Surrogate-model predictions for possibly hypothetical materials:

Calculations on paired Sn-on-Ba and Ba-on-Sn antisites in Ba2Ca3Sn4 (P21/c) (charge: 0) with ML-r2SCAN meta-GGA yield an energy required to interchange two atoms on nearby lattice sites of 2.6 eV. Calculations on P and Cr on each other's sites in CrFeP (P-62m) (charge: 0) with ML-r2SCAN+rVV10 yield an energy required to interchange two atoms on nearby lattice sites of 3.6 eV. With ML-r2SCAN+rVV10, we obtain for paired Ca-on-La and La-on-Ca antisites in Br6CaFrLa (P-31c) (charge: 0) an energy required to interchange two atoms on nearby lattice sites of 0.3 eV. With ML-r2SCAN+rVV10, we obtain for paired In-on-Mg and Mg-on-In antisites in AgInMg2Te4 (I-42m) (charge: 0) an energy required to interchange two atoms on nearby lattice sites of 0.3 eV. With ML-r2SCAN meta-GGA, we obtain for paired In-on-B and B-on-In antisites in Ag2BInS4 (I-4) (charge: 0) an energy required to interchange two atoms on nearby lattice sites of 1.0 eV. With ML-r2SCAN meta-GGA, we obtain for paired Zn-on-Y and Y-on-Zn antisites in Ge3O10Y2Zn (P21/m) (charge: 0) an energy required to interchange two atoms on nearby lattice sites of 1.4 eV. With ML-r2SCAN meta-GGA, we obtain for paired Al-on-Ru and Ru-on-Al antisites in Al6Fe4Ru7 (I-42m) (charge: 0) an energy required to interchange two atoms on nearby lattice sites of 0.3 eV. With ML-r2SCAN meta-GGA, we obtain for paired Rh-on-Y and Y-on-Rh antisites in RhTe3Y4 (P2/c) (charge: 0) an energy required to interchange two atoms on nearby lattice sites of 4.8 eV. With ML-r2SCAN meta-GGA, we obtain for paired Sn-on-Th and Th-on-Sn antisites in CSnTh3 (Pm-3m) (charge: 0) an energy required to interchange two atoms on nearby lattice sites of 4.2 eV. Calculations on paired Si-on-Ba and Ba-on-Si antisites in Au4BaSi2 (Cmmm) (charge: 0) with ML-r2SCAN meta-GGA yield an energy required to interchange two atoms on nearby lattice sites of 3.9 eV. Calculations on paired U-on-Te and Te-on-U antisites in Sc7Te2U2 (Imm2) (charge: 0) with ML-r2SCAN meta-GGA yield an energy required to interchange two atoms on nearby lattice sites of 1.3 eV. Calculations on Al and Mo on each other's sites in MoAlCo (Cmcm) (charge: 0) with ML-r2SCAN meta-GGA yield an energy required to interchange two atoms on nearby lattice sites of 1.3 eV. With ML-r2SCAN meta-GGA, we obtain for paired Mo-on-Sn and Sn-on-Mo antisites in Mo3Sn5 (Cmmm) (charge: 0) an energy required to interchange two atoms on nearby lattice sites of 2.2 eV. Calculations on paired Ge-on-Sr and Sr-on-Ge antisites in Ge11Sr3 (Immm) (charge: 0) with ML-r2SCAN meta-GGA yield an energy required to interchange two atoms on nearby lattice sites of 1.8 eV. Calculations on Cu and Ge on each other's sites in Ba3Sm2Cu2GeO10 (C2/m) (charge: 0) with ML-r2SCAN meta-GGA yield an energy required to interchange two atoms on nearby lattice sites of 1.5 eV. Calculations on paired Pd-on-Sb and Sb-on-Pd antisites in PdSb2Y2 (P63mc) (charge: 0) with ML-r2SCAN meta-GGA yield an energy required to interchange two atoms on nearby lattice sites of 2.9 eV. Calculations on paired As-on-Ga and Ga-on-As antisites in AsGa2N (I-42d) (charge: 0) with ML-r2SCAN meta-GGA yield an energy required to interchange two atoms on nearby lattice sites of 3.6 eV. Calculations on paired O-on-Sn and Sn-on-O antisites in K3O6PaSn2 (P-3m1) (charge: 0) with ML-r2SCAN meta-GGA yield an energy required to interchange two atoms on nearby lattice sites of 6.6 eV. Calculations on paired Ga-on-Sr and Sr-on-Ga antisites in C2Ga2Sr (P-3m1) (charge: 0) with ML-r2SCAN meta-GGA yield an energy required to interchange two atoms on nearby lattice sites of 4.5 eV. With ML-r2SCAN meta-GGA, we obtain for paired Zn-on-Ti and Ti-on-Zn antisites in Ti3Zn (P1) (charge: 0) an energy required to interchange two atoms on nearby lattice sites of 0.5 eV. With ML-r2SCAN meta-GGA, we obtain for Li and Sb on each other's sites in LiSbO3 (R3c) (charge: 0) an energy required to interchange two atoms on nearby lattice sites of 3.6 eV. Calculations on paired Sc-on-Si and Si-on-Sc antisites in Fe3Sc2Si3 (P-1) (charge: 0) with ML-r2SCAN meta-GGA yield an energy required to interchange two atoms on nearby lattice sites of 2.8 eV. With ML-r2SCAN meta-GGA, we obtain for paired Ta-on-Ti and Ti-on-Ta antisites in C4Ta3Ti (Pm-3m) (charge: 0) an energy required to interchange two atoms on nearby lattice sites of 0.0 eV. Calculations on paired Ag-on-Te and Te-on-Ag antisites in Ag2Te (Cmcm) (charge: 0) with ML-r2SCAN+rVV10 yield an energy required to interchange two atoms on nearby lattice sites of 1.7 eV. Calculations on paired Ca-on-Li and Li-on-Ca antisites in Ca3LiO6Ru (R-3c) (charge: 0) with ML-r2SCAN meta-GGA yield an energy required to interchange two atoms on nearby lattice sites of 1.4 eV. Calculations on paired Sb-on-Pd and Pd-on-Sb antisites in Pd5Sb2Sr (Immm) (charge: 0) with ML-r2SCAN meta-GGA yield an energy required to interchange two atoms on nearby lattice sites of 1.5 eV. With ML-r2SCAN meta-GGA, we obtain for paired S-on-Te and Te-on-S antisites in STeZn2 (R3m) (charge: 0) an energy required to interchange two atoms on nearby lattice sites of -0.3 eV. Calculations on paired Ta-on-Cs and Cs-on-Ta antisites in Cs2Ta3 (Pnma) (charge: 0) with ML-r2SCAN meta-GGA yield an energy required to interchange two atoms on nearby lattice sites of 3.1 eV. With ML-r2SCAN meta-GGA, we obtain for paired Cu-on-Te and Te-on-Cu antisites in Cu2TeY5 (I4/mcm) (charge: 0) an energy required to interchange two atoms on nearby lattice sites of 1.2 eV. Calculations on paired Rh-on-Y and Y-on-Rh antisites in RhY3 (Pnma) (charge: 0) with ML-r2SCAN meta-GGA yield an energy required to interchange two atoms on nearby lattice sites of 4.0 eV. With ML-r2SCAN meta-GGA, we obtain for paired Rh-on-In and In-on-Rh antisites in In3PtRh2 (P-3m1) (charge: 0) an energy required to interchange two atoms on nearby lattice sites of 1.6 eV. With ML-r2SCAN meta-GGA, we obtain for Si and Fe on each other's sites in Fe4Si (C2/m) (charge: 0) an energy required to interchange two atoms on nearby lattice sites of 0.5 eV.